Zr5Te4(110) deposited on bcc W(110), lattice match 2 by ML-r²SCAN+rVV10 (remark: this method failed a lab check) => work of separation per unit area 2.29 J m-2
(011) AcSc11Al12N24 surface (space group Pm, no. 6), from the bulk band edges by ML-DFT (r2SCAN) => valence band maximum below the vacuum level 4.41 eV
Zn–K–O glass (46.5 at.% Zn, 4.6 at.% K and 48.8 at.% O) by ML-r²SCAN+rVV10 (remark: a learned potential made the glass) => modulus of elasticity 75 GPa
SrZrO3/Ba0.5Ca0.5HfO3 on PrScO3(001) by an ML model of a dielectric-dependent hybrid + spin-orbit coupling (remark: this method failed a lab check) => hole barrier from SrZrO3 into Ba0.5Ca0.5HfO3 -0.01 eV
NiSiBC glass (atomic ratio Ni:Si:B:C = 10:27:58:5, 2.497 g/cc) by ML-r²SCAN+rVV10 (remark: a learned potential made the glass) => modulus of elasticity 209 GPa
Be2AlSbTe2 (space group Cmc2_1, no. 36) by ML-DFT (r2SCAN) (remark: without LO-TO splitting) => highest phonon wavenumber at q = 0 (without LO–TO splitting) 495 cm^-1
amorphous Ta63Ba27Al10 oxide by ML-r²SCAN+rVV10 (remark: a learned potential made the glass) => mass density 6.79 g/cm³
InSb (space group P6_3mc, no. 186), Pd_{In} by an ML model of the study of a defect (r²SCAN+rVV10, against HSE06's band edges) (remark: further charges may be stable) => ΔH_f of the defect at E_F = E_VBM + E_g/2 in its most favorable growth limit 2.06 eV
Li3Si (space group Fm-3m), (100) surface by ML-DFT (r2SCAN) => work function Φ 2.76 eV
interface of Na0.5K0.5TaO3 with Sr0.5Pb0.5Hf0.5Ti0.5O3, coherently strained to (001)-oriented SrSn0.5Ti0.5O3 by an ML model of a dielectric-dependent hybrid + spin-orbit coupling (remark: this method failed a lab check) => hole barrier from K0.5Na0.5TaO3 into Sr0.5Pb0.5Hf0.5Ti0.5O3 -1.12 eV
(211) MgNi2Zn2 surface (space group P4/mbm, no. 127) by ML-DFT (r2SCAN) => work function Φ 4.23 eV
interface of Ga0.8125In0.1875As with In0.1875Al0.625Ga0.1875P, coherently strained to (110)-oriented InP by ML-HSE06 + spin-orbit coupling (remark: this method failed a lab check) => hole barrier from In0.1875Ga0.8125As into In0.1875Al0.625Ga0.1875P 0.59 eV
amorphous Ta40Zr60 by ML-DFT (r2SCAN) (remark: a learned potential made the glass) => ΔE_f 0.18 eV/atom
Mg2NF (space group Fd-3m, no. 227), V_{F} by ML-hybrid DFT (HSE06) (remark: further charges may be stable) => (0/-1) acceptor level above the valence band 2.94 eV
CaNiF5 (space group C2/c, no. 15) by ML-hybrid DFT (HSE06) => electronic part of the relative permittivity (ε_el) 2.39
SiAsS glass (atomic ratio Si:As:S = 15:29:56) by an ML model of a learned potential => mass density 2.46 g/cm³
RbBaTaS4 (space group P-42m, no. 111) by ML-r²SCAN+rVV10 => hole mass 1.45 m0
HoHfSn (space group I4/mmm), neutral Ho vacancy, Ho-rich by ML-r²SCAN+rVV10 => defect formation enthalpy ΔH_f 3.21 eV
BiZr31O64 (space group Amm2) by ML-r²SCAN+U and HSE06 => low-frequency dielectric constant 28.1
TcTeSe (space group P-1, no. 2) by ML-r²SCAN+rVV10 => shear modulus G 26.5 GPa
BaW2MnN6 (space group P-31m) by ML-DFT (r2SCAN) => enthalpy of formation -0.60 eV/atom
HgTa4O11 (space group C2/c, no. 15), At_{O} by ML-hybrid DFT (HSE06) (remark: further charges may be stable) => (0/-1) acceptor level above the valence band 3.44 eV
LiBeN (space group P2_1/c, no. 14), Pd_{Be} by ML-r²SCAN with HSE06 band edges (remark: further charges may be stable) => (+1/0) donor level above the valence band 1.23 eV
Si–Al–Sr–O–N glass (32.3 at.% Si, 3.5 at.% Al, 2.7 at.% Sr, 40 at.% O and 21.6 at.% N) by ML-hybrid DFT (HSE06) (remark: a learned potential made the glass) => estimated energy gap including band tails 4.54 eV